Learned estimates of DFT results:

| Formula | Space group | Functional | Result |
|---|---|---|---|
| calcium bismuth indium oxide (CaBiInO5) | C2/c | ML-hybrid DFT (HSE06) | electronic contribution to the dielectric constant 4.0 |
| Al4CO4 | Cmc21 | ML-hybrid DFT (HSE06) | electronic contribution to the dielectric constant 3.0 |
| sodium titanium copper oxide (Na4Ti3Cu2O9) | P4/mmm | ML-DFT (r2SCAN) | electronic dielectric permittivity εel (r2SCAN meta-GGA) 4.8 |
| yttrium titanium oxide (Y5Ti2O12) | Pmn21 | ML-r2SCAN+U and HSE06 | electronic contribution to the dielectric constant 4.5 |
| aluminum gold oxide (Al4Au2O9) | Pbcn | ML-DFT (r2SCAN) | electronic dielectric permittivity εel (r2SCAN meta-GGA) 4.5 |
| SrZrSi2O7 | C2 | ML-hybrid DFT (HSE06) | electronic contribution to the dielectric constant 3.0 |
| CaTa2O6 | P42/mnm | ML-HSE06, on the structure from r2SCAN | high-frequency dielectric constant (HSE06) 4.3 |
| Lu11Nb3O24 | Cmm2 | ML-hybrid DFT (HSE06) | electronic contribution to the dielectric constant 4.1 |
| AgAs3Se6 | P2/c | ML-hybrid DFT (HSE06) | electronic contribution to the dielectric constant 13 |
| BaAu2GeSe4 | I222 | ML-r2SCAN and r2SCAN+rVV10 | electronic contribution to the dielectric constant 7.3 |
| CdHf(BO3)2 | R-3 | ML-DFT (r2SCAN) | electronic contribution to the dielectric constant 3.5 |
| MgCrP2O7 | P21/c | ML-hybrid DFT (HSE06) | electronic contribution to the dielectric constant 2.7 |
| In2GaSbSe3 | Cm | ML-r2SCAN and r2SCAN+rVV10 | electronic contribution to the dielectric constant 9 |
| sodium zinc fluoride (NaZnF3) | Pnma | ML-DFT (r2SCAN) | electronic dielectric permittivity εel (r2SCAN meta-GGA) 2.2 |
| BaLi2SnSe2S2 | C2 | ML-r2SCAN and r2SCAN+rVV10 | electronic contribution to the dielectric constant 4.9 |
| RbNdHf2O6 | P-31m | ML-r2SCAN0 | electronic contribution to the dielectric constant 3.1 |